Learned estimates of DFT results:

[ML-r2SCAN] monoclinic Hf2Zr2Nb2Ni3Ge3 [P2/m]: plasma frequency ωp = 2.57 eV